formula, symmetry, system, functional, remark, result
Pnma CoB(001) on P42/nmc HfO2(001), -, -, ML-r2SCAN+rVV10, this method failed a lab check, W_sep 1.7 J/m2
MgGeAs₂, I4̄2d, Pd incorporated on the Ge sublattice, "an ML model of the study of a defect (r2SCAN, against HSE06's band edges)", further charges may be stable, mid-gap defect formation energy in the most favourable chemical-potential limit 2.4 eV
As₃P, R3m, -, ML-r2SCAN+rVV10, -, free-carrier plasma frequency 2.2 eV
ditungsten boride on top of AlGaN₂(101̄0), -, -, ML-r²SCAN, -, energy per unit interface area 2.6 J/m2
Dy₂O₂(SiN₂), P3̄m1, (011̄1) facet, ML-r²SCAN, 4f levels left out, ionisation energy 4.8 eV
La6Sn2CO, Fm-3m, -, ML-HSE06, -, predicted E_gap 0.0 eV
Ru₂TaSi, Fm3̄m, -, ML-r²SCAN, without LO-TO splitting, highest optical phonon frequency at Γ 248 cm-1
Fe₂LiCd, Fm3̄m, -, ML-r²SCAN, -, E_form 0.2 eV per atom
"non-crystalline indium-arsenic-selenium (23 at.% In, 5 at.% As and 72 at.% Se)", -, -, ML-r²SCAN, a learned potential made the glass, static k value 16
non-crystalline Si₂₃La₁₀.₄Ca₂.₅O₆₄.₁, -, -, ML-r2SCAN with HSE06's shift, a learned potential made the glass; this method failed a lab check, predicted Tauc optical gap 6.5 eV
AgMgI₃, C2/m, -, ML-r2SCAN+U+rVV10, -, conduction-band effective mass 0.3 m_e
Sc₇WB₂₄O₄₈, P1, -, ML-r²SCAN, -, E_form -2.8 eV per atom